{"compound": "ZnSnSb2", "space_group": "F-43m", "method": "ML-r2SCAN+rVV10", "shear modulus [GPa]": 23.9}
{"compound": "TiAs2O6F2", "space_group": "P-3m1", "system": "(0001) facet, from the bulk band edges", "method": "ML-r2SCAN+rVV10", "ionization potential [eV]": 8.91}
{"compound": "NiCo2Li2TeO5", "space_group": "C2", "method": "ML-HSE06", "electronic permittivity": 4.51}
{"compound": "Zn6ZrHf5", "space_group": "Cmmm", "method": "ML-r²SCAN", "formation energy [eV/atom]": -0.25}
{"compound": "Np3Sc4Te", "space_group": "I4/m", "system": "(100) facet", "method": "ML-r²SCAN", "work function [eV]": 3.12}
{"compound": "amorphous Si59Y28Sc13 oxynitride with 11% N", "method": "an ML model of a learned potential", "density [g/cm³]": 3.41}
{"compound": "CaV2O6 (calcium metavanadate)", "space_group": "R3", "method": "ML-r2SCAN+U", "formation energy [eV/atom]": -2.61}
{"compound": "amorphous silicon yttrium oxynitride (Si0.69Y0.31O0.981N0.576)", "method": "ML-r²SCAN", "remark": "a learned potential made the glass", "formation energy [eV/atom]": -2.44}
{"compound": "MgAcTi2O6", "space_group": "P-4", "method": "ML-r2SCAN+U", "electron effective mass [m_e]": 1.93}
{"compound": "CsAgThTe3", "space_group": "Cmcm", "method": "ML-r2SCAN+rVV10", "electron effective mass [m_e]": 0.93}
{"compound": "GdNaI4", "space_group": "P2/m", "method": "ML-r2SCAN+rVV10", "bulk modulus [GPa]": 12.7}
{"compound": "β-In0.5Al0.5GaO3/β-Al0.25In0.5Ga1.25O3 heterojunction, (010) orientation, at the in-plane lattice constant of β-Al0.25Ga1.75O3", "method": "an ML model of a dielectric-dependent hybrid with spin–orbit coupling", "remark": "this method failed a lab check", "electron barrier from the first layer into the second [eV]": -0.19}